Values estimated by a neural network for known or invented materials (not simulated directly)

| Crystal | Space group | Case | Functional | Remark | Transition level above valence band (+1/0) [eV] |
|---|---|---|---|---|---|
| SrY2Si3O10 | P-1 | chlorine at the oxygen position | ML-r²SCAN with HSE06 band edges | further charges may be stable | 5.25 |
| magnesium metagermanate | Pbca | titanium at the germanium position | ML-DD-RSH-CAM | further charges may be stable | 1.95 |
| zinc gallium selenide | P-42m | antisite zinc on the gallium sublattice | ML-DD-RSH-CAM | further charges may be stable | 0.17 |
| palladium(II) sulfide | P42/m | fluorine at the sulfur position | ML-HSE06 | further charges may be stable | 0.79 |
| CoZrO3 | R-3c | interstitial oxygen | ML-HSE06 | further charges may be stable | 0.67 |
| BaAu2O4 | I41/a | lanthanum at the barium position | ML-HSE06 | further charges may be stable | 2.56 |
| ordered CaZn4.5Cd0.5Te6 | C2/m | antisite tellurium on the cadmium sublattice | ML-r²SCAN+rVV10 with HSE06 band edges | further charges may be stable | 0.36 |
| lead monoxide | Pbcm | fluorine at the oxygen position | ML-HSE06 | further charges may be stable | 2.97 |